Rough figures, taken from calculations and perturbed at random.

For a nitrogen dopant on an oxygen site adjacent to the lithium interstitial in baddeleyite-type HfO₂ (remark: N_O–Li_i(+5) may not be converged), the binding energy (positive = bound) for N_O•••• + Liᵢ• -> (N_O-Liᵢ)••••• expected from approximate PBE0 is about -0.26 eV.
Entry for Ca on Ga's site next to Sn on Ga's site in wurtzite GaN (P63mc): approximate DFT-HSE06 binding energy (positive = bound) for Fermi level at the conduction band minimum = about 0.5 eV.
In the approximate DFT-HSE06 description of an oxygen dopant on a phosphorus site adjacent to a zinc dopant on a gallium site in zincblende GaP (F4̄3m), the binding energy (positive = bound) for O_P′ + Zn_Ga′ -> (O_P-Zn_Ga)′′ is about 0.26 eV.
For Y on Al's site next to a vacancy of N in wurtzite AlN (P63mc), the binding energy (positive = bound) for Y_Al× + v_N••• -> (Y_Al-v_N)••• at the approximate PBE0 level of theory is 1.1 eV.
For the binding energy (positive = bound) for S_N• + v_N′ -> (S_N-v_N)× for S on N's site next to a vacancy of N in wurtzite AlN (P63mc), the approximate DFT-r2SCAN value is about 1.3 eV.
Note that the approximate DFT-r2SCAN binding energy (positive = bound) for Mg_Hf× + Nb_Hf• -> (Mg_Hf-Nb_Hf)• for a magnesium dopant on a hafnium site adjacent to a niobium dopant on a hafnium site in monoclinic HfO₂ (P2₁/c) (remark: the host may rearrange around Mg_Hf–Nb_Hf(+1)) is 0.36 eV.
Property: binding energy (positive = bound) for N_O× + v_O× -> (N_O-v_O)×; system: N on O's site next to a vacancy of O in alpha-quartz GeO2 (P3121) (remark: N_O–v_O(0) has rearranged away from the named sites); approximate PBE0 value: about 0.79 eV.
Modelling a hafnium dopant on a germanium site adjacent to a nitrogen dopant on an oxygen site in quartz-type GeO₂ (remark: the host may rearrange around Hf_Ge–N_O(+2); the host may rearrange around N_O(+2)) with approximate DFT-r2SCAN, one finds that the binding energy (positive = bound) for Hf_Ge× + N_O•• -> (Hf_Ge-N_O)•• is 0.77 eV.
Entry for N on O's site next to Zn on Sn's site in rutile SnO2 (P42/mnm) (remark: N_O–Zn_Sn(+5) may not be converged; N_O(+5) can rearrange into a lower defect; N_O(+5) may not be converged; the host may rearrange around N_O(+5); the host may rearrange around Zn_Sn(+2)): approximate DFT-HSE06 binding energy (positive = bound) for Fermi level at the valence band maximum = about 5.00 eV.
For a titanium dopant on a hafnium site adjacent to the hydrogen interstitial in HfO₂ (Pca2₁), the binding energy (positive = bound) for Ti_Hf× + Hᵢ• -> (Ti_Hf-Hᵢ)• expected from approximate DFT-r2SCAN is -0.10 eV.
For C on N's site next to Mg on B's site in h-BN (P63/mmc), the binding energy (positive = bound) for C_N× + Mg_B• -> (C_N-Mg_B)• expected from approximate DFT-r2SCAN is 0.94 eV.
As for Li on Be's site next to a vacancy of Be in wurtzite BeO (P63mc) (remark: Li_Be–v_Be can rearrange into a lower defect), the binding energy (positive = bound) for Li_Be′ + v_Be× -> (Li_Be-v_Be)′ with approximate DFT-HSE06 comes out at 0.2 eV.
Approximate PBE0 puts the binding energy (positive = bound) for Sn_Hf× + Nᵢ•• -> (Sn_Hf-Nᵢ)•• for Sn on Hf's site next to interstitial N in monoclinic HfO2 (P21/c) (remark: N_i can rearrange into a lower defect) at 0.10 eV.
Property: binding energy (positive = bound) for B_Al× + v_Al• -> (B_Al-v_Al)•; system: a boron dopant on an aluminum site adjacent to an aluminum vacancy defect in wurtzite AlN (P6₃mc) (remark: B_Al–v_Al can rearrange into a lower defect; v_Al can rearrange into a lower defect); approximate PBE0 value: about 0.29 eV.
At the approximate PBE0 level, the binding energy (positive = bound) for Zn_Al′ + v_Al× -> (Zn_Al-v_Al)′ for a zinc dopant on an aluminum site adjacent to an aluminum vacancy defect in sapphire (Al₂O₃) (remark: Zn_Al–v_Al can rearrange into a lower defect; v_Al can rearrange into a lower defect) is about -0.03 eV.
Property: binding energy (positive = bound) for Ca_Hf′′ + Hᵢ′ -> (Ca_Hf-Hᵢ)′′′; system: a calcium dopant on a hafnium site adjacent to the hydrogen interstitial in m-HfO₂; approximate DFT-HSE06 value: about 0.1 eV.
